Ti<sub>6</sub>GeSb<sub>2</sub>S<sub>3</sub> (space group C2/m, #12) by ML-r²SCAN => interband ε2 (0.75 eV) 37.4
BN(0001) [P6<sub>3</sub>/mmc]/YVO<sub>4</sub>(100) [I4<sub>1</sub>/amd] interface by ML-r2SCAN+rVV10 => shortest distance across 2.64 Å
IrGaAl (space group Ama2, #40) by ML-r²SCAN => absorption of a small sphere in water (400 to 700 nm) 10.0 μm²/μm³
NaRhSe<sub>2</sub> (space group Pnma, #62) by ML-r2SCAN+rVV10 => highest phonon frequency 269 cm-1
TlGeSe<sub>3</sub> (space group Pbca, #61) by ML-r²SCAN => vibrational free energy (298 K) -60 meV/atom
Pm-3m Ti3InN(111) on Fm-3m K2O(111) by ML-r2SCAN+rVV10 => shortest distance across 3.26 Å
MoTeSe4 (space group P2/m) by ML-r2SCAN+rVV10 => cohesive energy 3.50 eV/atom
TiCr<sub>5</sub>As (space group C2, #5) by ML-r²SCAN => lowest plasma frequency 1.14 eV
K2TiI5Br (space group #107) by ML-r2SCAN+rVV10 => estimated least direct gap with spin-orbit coupling 0.75 eV
Ti<sub>3</sub>B<sub>2</sub>MoPt<sub>9</sub>WO<sub>30</sub> (space group R-3, #148) by ML-r2SCAN+U => Debye temperature 484 K
RaSb2O6 (space group P-31m) by ML-HSE06 => estimated least direct gap with spin-orbit coupling 4.85 eV
Gd<sub>2</sub>Ti<sub>2</sub>O<sub>7</sub>(100) [Fd-3m]/ZnO(10-10) [P6<sub>3</sub>mc] interface by ML-r2SCAN+rVV10 => interface dipole -0.25 eV
PdPtMg (space group Pnma, #62) by ML-r²SCAN => lowest plasmon 17.3 eV
Lu<sub>2</sub>Al<sub>2</sub>Sb<sub>2</sub>O<sub>9</sub> (space group Pbam, #55) by ML-HSE06 => reflectance below the gap 0.104
W<sub>3</sub>As<sub>4</sub> (space group I4/mmm, #139) by ML-r²SCAN => mean sound speed 3.06 km/s
Ba<sub>2</sub>Ca<sub>6</sub>La<sub>3</sub>GaCu<sub>3</sub> (space group P4/mmm, #123) by ML-r²SCAN => elastic constant (C33) 39 GPa
ordered ZnSe<sub>0.5</sub>S<sub>0.5</sub> (space group Cm, #8) by ML-r2SCAN shifted to the HSE06 gap => efficiency of an ideal solar cell 0.5 μm thick by direct absorption 7.3 %
Li<sub>2</sub>MgMnF<sub>6</sub> (space group C2/m, #12) by ML-r2SCAN shifted to the HSE06 gap => onset of direct absorption at 10 per μm 9.38 eV
Ca<sub>2</sub>BiCoO<sub>6</sub> (space group I4/mmm, #139) by ML-r2SCAN+U => elastic constant (C33) 249 GPa
CsRbSnTeS<sub>3</sub> (space group P1, #1), for T = 300 K by ML-r2SCAN+rVV10 => lattice thermal conductivity 0.48 W/(m K)
K4Mg2SnSi (space group Amm2) by ML-r2SCAN+SOC => valence spin splitting coefficient α 0.1151 eV Å
NaSbBr<sub>4</sub> (space group C2/m, #12) by ML-r²SCAN => r2SCAN gap without the coupling 2.20 eV
Ge<sub>6</sub>CrSi<sub>2</sub>S<sub>14</sub> (space group P1, #1), for T = 300 K by ML-r²SCAN => frequency below which heat is carried (50%) 34.3 cm-1
Ba<sub>2</sub>ZnSe<sub>3</sub> (space group Cmc2<sub>1</sub>, #36) by ML-r²SCAN => vibrational free energy (100 K) 12.6 meV/atom
sodium metaphosphate (space group R3, #146) by ML-r²SCAN => Young's modulus 63 GPa
RbGdTeSe2 (space group P-4) by ML-r2SCAN+rVV10 => estimated least direct gap slope with log volume 0.93 eV
CsNi(CN)<sub>2</sub>Br (space group I4/mmm, #139) by ML-r²SCAN => highest phonon frequency 2355 cm-1
HfGaCuSn3Se9 (space group C2/m) by ML-r2SCAN shifted to the HSE06 gap => refractive index at 589 nm 3.38
BaIr2GeSn (space group I4mm) by ML-r²SCAN (remark: probably metallic, and in good metals electrons carry most of the heat) => minimum lattice thermal conductivity 0.551 W/(m K)
RuNi<sub>5</sub>Zn<sub>12</sub> (space group Cmmm, #65) by ML-r²SCAN => spin polarisation at Fermi level -3 %
La<sub>6</sub>PdGa<sub>5</sub> (space group Cmmm, #65) by ML-r²SCAN => reflectance (450 nm) 58.6 %
SrLa<sub>2</sub>F<sub>8</sub> (space group C2/m, #12) by ML-r²SCAN => elastic constant (C11) 138 GPa